In place of calculations or measurements, all entries below give a machine-learned model's estimate of what the named method would yield. Some random noise has been added.

Density functional theory with ML-HSE06 puts the pair binding energy (energy of the isolated neutral defects minus that of the neutral pair) for one Ni atom in an interstitial position as a nearest neighbour of Te at a site normally held by Ge in Ge (Fd-3m) at 0.6 eV.
ML-HSE06 puts the neutral-state binding energy for one Ru atom in an interstitial position as a nearest neighbour of substitutional Se on the Ge site in Ge at 1.4 eV.
The short answer is that the ML-HSE06 neutral binding energy (referenced to the two isolated neutral defects, positive if pairing is favoured) for Y substituting for Si and substitutional P on the Si site on neighbouring sites in silicon is about 1.75 eV.
The ML-HSE06 binding energy (neutral pair relative to its separate neutral parts, positive if bound) for vanadium on the Si sublattice and one Fe atom in place of a host Si atom on neighbouring sites in SiGe, ordered as zinc blende (the real alloy is random) is 1.2 eV.
For O at an interstitial site trapped by the vacancy-dopant cluster P4V in Si, we find the ML-HSE06 trap binding energy (last interstitial only, all species neutral, positive if trapped) to be about 0.11 eV.
